Surrogate-model predictions

zinc-blende GaAs, arsenic replacing a gallium atom next to lithium substituting for gallium
functional: surrogate HSE06
binding energy of the 0 complex: 1.25 eV

wurtzite AlN (P63mc), single B atom replacing Al adjacent to a single Fe atom replacing Al
functional: ML-predicted HSE06
complex binding energy for total charge 0: 0.15 eV

C (Fd-3m), Pd_C-O_i pair
functional: surrogate HSE06
binding energy (positive if they attract) (Fermi level at mid-gap): 2.52 eV

CuAu-I ordered InGaAs2 (P-4m2), Nb_Ga-V_Ga pair, an ordered alloy
functional: ML-HSE06
binding energy when E_F lies at the valence band's top: 0.99 eV

monoclinic ZrO2, Ti replacing a Zr atom beside Sn at a Zr site
functional: surrogate HSE06
binding energy (positive if they attract) (Sn_Zr(+1) + Ti_Zr(+1) → Sn_Zr–Ti_Zr(+2)): 0.03 eV

HfSiO4 (I41/amd), Be at a Hf site next to an extra, interstitial Si atom
functional: estimated HSE06
neutral complex dissociation energy: 11.34 eV

beta-Si3N4 (P63/m), Zn substituting for Si directly beside the Ti_Si substitutional defect
functional: ML-HSE06
binding energy of the complex formed via Ti_Si(0) + Zn_Si(0) → Ti_Si–Zn_Si(0): 0.35 eV

wurtzite GaN (P63mc), first-neighbour pair formed by Ti at a site normally held by Ga and Mg on the Ga sublattice
functional: estimated HSE06
binding energy (positive if they attract) (Fermi level at the valence band's top): 0.47 eV

3C-SiC (F-43m), one S atom in place of a host C atom immediately neighbouring B on the Si sublattice
functional: ML-predicted HSE06
fixed-charge binding energy (q = +1): 2.1 eV

germanium, Zn on Ge's site next to a vacancy of Ge
functional: estimated HSE06
charge-conserving binding energy for Zn_Ge(-2) + v_Ge(0) + h⁺ → Zn_Ge–v_Ge(-1): 1.28 eV

bixbyite Y2O3, Fe_Y-H_i complex
functional: ML-HSE06
complex binding energy for total charge -2: -0.07 eV

m-HfO2, As_O substitutional defect with a vacant O site as its nearest neighbour
functional: ML-HSE06
binding energy evaluated at the conduction band's bottom: 0.64 eV

crystalline InGaZnO4, with Ga and Zn ordered in rows, Re_In substitutional defect adjacent to a single O vacancy
functional: ML-HSE06
energy gain upon Re_In(+4) + v_O(+2) → Re_In–v_O(+6): -1.77 eV

bixbyite In2O3, Sn on In's site next to interstitial N
functional: estimated HSE06
charge-conserving binding energy for Sn_In(+1) + N_i(-1) → Sn_In–N_i(0): 0.64 eV

zinc-blende BN, complex of Ca at a B site and an extra, interstitial H atom
functional: estimated HSE06
fixed-charge binding energy for Ca_B(-1) + H_i(+1) → Ca_B–H_i(0): 2.63 eV

tetragonal SrTiO3, nearest-neighbour pair of P occupying one Ti site and the Hf-on-Sr substitution
functional: ML-estimated HSE06
binding energy for all-neutral constituents: 0.25 eV

diamond cubic Si, Pt_Si-Cu_i complex
functional: ML-predicted HSE06
binding energy (positive if they attract) (Pt_Si(0) + Cu_i(+1) → Pt_Si–Cu_i(+1)): 0.49 eV

zinc-blende GaP, Mg on Ga's site next to W on Ga's site
functional: estimated HSE06
binding energy (attraction positive) for Mg_Ga(-1) + W_Ga(+2) → Mg_Ga–W_Ga(+1): 0.68 eV

α-quartz SiO2, extra N atom between lattice sites with substitutional C on the O site as its nearest neighbour
functional: ML-predicted HSE06
binding energy (positive if they attract) (C_O(0) + N_i(+1) → C_O–N_i(+1)): 4.45 eV

hexagonal La2O3, Ga_La-Mg_La complex
functional: ML-predicted HSE06
binding energy of the pair in charge state +1: 0.53 eV

zinc-blende ZnS, W substituting for Zn paired with an interstitial Co atom at nearest-neighbour distance
functional: ML-HSE06
defect-pair binding energy for W_Zn(-1) + Co_i(+1) → W_Zn–Co_i(0): 1.12 eV

beta-Ga2O3 (C2/m), S_O-Y_Ga complex
functional: surrogate HSE06
complex binding energy for total charge 0: -0.36 eV

alpha-Al2O3 (R-3c), interstitial H atom and substitutional S on the O site side by side
functional: ML-estimated HSE06
association energy for S_O(+2) + H_i(+1) → S_O–H_i(+3): -0.28 eV

B3 AlAs, Ta at an Al site next to Ti in place of one Al atom
functional: ML-predicted HSE06
binding energy of the pair in charge state +1: 0.3 eV

α-CaF2, Si on the Ca sublattice with a single Ga atom replacing Ca as its nearest neighbour
functional: ML-predicted HSE06
energy gain upon Ga_Ca(-1) + Si_Ca(-2) → Ga_Ca–Si_Ca(-3): 0.97 eV

sphalerite ZnTe, nearest-neighbor pair of interstitial N and a Mn atom at an interstitial site
functional: ML-HSE06
binding energy for E_F pinned at mid-gap: 1.05 eV

rhombohedral LaAlO3 (R-3c), nearest-neighbor pair of the lanthanum vacancy and the lanthanum vacancy
functional: ML-HSE06
binding energy with the Fermi level at mid-gap: -1.33 eV

sinoite (Si2N2O), first-neighbour pair formed by the F_O substitutional defect and the Li interstitial
functional: estimated HSE06
E_B (neutral): 4.1 eV

rutile TiO2 (P42/mnm), interstitial Co beside Al substituting for Ti
functional: surrogate HSE06
stabilization energy of the pair in Al_Ti(-1) + Co_i(0) → Al_Ti–Co_i(-1): 0.25 eV

zinc-blende CdTe, 1NN complex of an extra K atom between lattice sites with the In-on-Cd substitution
functional: estimated HSE06
reaction energy gain for In_Cd(+1) + K_i(+1) → In_Cd–K_i(+2): -0.27 eV

2H-WSe2, complex of Al at a site normally held by W and Si occupying one Se site at nearest-neighbour separation
functional: ML-estimated HSE06
binding energy (positive if they attract) (Fermi level at the conduction band's bottom): -1.24 eV

rock-salt MgO, Al_Mg-In_Mg complex
functional: ML-predicted HSE06
binding energy (positive if they attract) (between neutral defects): 0.43 eV